Learned estimates of DFT results for known or invented materials.

| crystal | symmetry | functional | static ε$_r$ |
|---|---|---|---|
| MgCdTe2 | Cm | ML-r²SCAN and r²SCAN+rVV10 | 8.6 |
| monoclinic ScLaB$_2$O$_6$ | C2/m, monoclinic | ML-r²SCAN0 | 13.6 |
| trigonal SnCa$_5$Se$_6$ | P3$_1$, trigonal | ML-r²SCAN and r²SCAN+rVV10 | 19.8 |
| monoclinic Bi$_3$In$_3$CdP$_4$O$_{20}$ | Cm, monoclinic | ML-r2SCAN meta-GGA | 20.1 |
| tetragonal Al$_4$Sr$_9$Ba$_3$O$_{16}$Br$_4$ | P422, tetragonal | ML-r2SCAN meta-GGA | 15.0 |
| orthorhombic MgCaNH | Pmmn, orthorhombic | ML-r2SCAN meta-GGA | 14.3 |
| PmHO | R-3m | ML-r²SCAN and HSE06 | 13.1 |
| orthorhombic CuKSe$_4$ | P2$_1$2$_1$2$_1$, orthorhombic | ML-r2SCAN meta-GGA | 10.7 |
| MnNi(BO3)2 | R-3 | ML-r²SCAN+U and HSE06 | 9.4 |
| tetragonal AlZn$_2$AgSe$_4$ | I$\bar{4}$2m, tetragonal | ML-r2SCAN meta-GGA | 9.2 |
| monoclinic W$_2$AcCsO$_8$ | C2/m, monoclinic | ML-r2SCAN meta-GGA | 12.2 |
| trigonal MgPbTeO$_6$ | P321, trigonal | ML-r²SCANh | 11.3 |
| rhombohedral TcCaBr$_6$ | R$\bar{3}$, rhombohedral | ML-r²SCAN and HSE06 | 6.7 |
| orthorhombic cadmium metatantalate | Pbcn, orthorhombic | ML-r2SCAN meta-GGA | 24.2 |
| NaCdAsO4 | Cmcm | ML-r2SCAN meta-GGA | 9.9 |
| CaGeSe2 | Pm | ML-r²SCANh | 24.0 |
| orthorhombic Cs$_2$Te$_2$S | Pnma, orthorhombic | ML-r²SCAN and r²SCAN+rVV10 | 9.1 |
| monoclinic PbMn$_7$S$_8$ | Cm, monoclinic | ML-r²SCAN and r²SCAN+rVV10 | 15.0 |
| PrCd3As3 | P63/mmc | ML-r2SCAN meta-GGA | 31.9 |
| tetragonal Sn$_2$ThGeO$_8$ | I$\bar{4}$2m, tetragonal | ML-B3LYP | 15.0 |
| PdF4 | P2/c | ML-r2SCAN meta-GGA | 5.54 |
| RaMn2(P2O7)F2 | P212121 | ML-r²SCAN+U and HSE06 | 9.3 |
| LaAg3F12 | R-3c | ML-r²SCAN and HSE06 | 6.19 |
| trigonal BaNi$_2$As$_2$O$_8$ | P$\bar{3}$, trigonal | ML-r²SCAN+U and HSE06 | 9.2 |